Estimates, from a fitted model

Columns: ML-estimated enthalpy of formation [eV per atom]; ML-estimated thermal conductivity [W/(cm K)]; ML-estimated Debye temperature [K]; ML-estimated hardness H [GPa]; ML-estimated melting point [K]
ScCr2 0.01 0.227 419 5.2 1700
Dy2S2O7 -2.67 0.0354 369 4.31 1400
RuCo2 0.06 0.56 492 2.74 1700
Na13Ge4 -0.18 0.0125 253 1.26 830
ZnCuF4 -2.25 0.0291 392 3.43 1100
SrNi5 -0.09 0.356 362 3.68 1500
FeTe0.94S0.06 -0.15 0.0263 195 1.87 1200
Cs3Ta2 0.28 0.0286 79.2 0.89 710
BaSc2S4 -2.31 0.0203 344 3.62 1800
CdRu 0.20 0.332 287 1.98 1400
Pr3V4 (space group R-3) 0.04 0.0312 191 2.33 1100
Li4V2Si2O11 -2.69 0.0411 622 6.9 1200
Zn5Cl2O4 (space group Ibam) -1.69 0.0466 307 2.89 1300
PI4 -0.11 0.0082 99.1 0.69 400
Ca3Nb7Sb3O25 -2.73 0.0149 420 5.9 1500
RhBi3 -0.16 0.062 141 1.90 840
Hf0.92Te0.1Se0.9 -1.27 0.0318 296 5.2 2200
ScNi3 -0.43 0.269 415 3.77 1600
GeMoO4 -1.97 0.076 623 13.9 1500
Ag2Er6In2S13 -1.66 0.0123 250 3.64 1600
K2HfBr6 (space group Fm-3m) -1.89 0.0065 137 0.62 1000
SiNi5 -0.32 0.267 453 4.74 1500
Rb2FeSnSe4 -0.88 0.0096 162 1.21 1000
Na3Lu2Br3O12 -1.40 0.0133 305 3.34 920
Cs11Al3Hg2Br24 -1.71 0.00287 106 0.67 700
YbGa3 (space group Pm-3m) -0.47 0.321 258 2.16 1100
YbIn4 -0.34 0.211 161 1.28 810
Sn3P4 -0.15 0.051 287 2.91 880
RbHoSnF6 -3.36 0.0096 245 2.05 930
YNi4N -0.53 0.247 408 7.5 1700
Ce2Al -0.31 0.052 181 1.62 1000
K6RbTl2F13 -2.64 0.0119 229 1.01 1000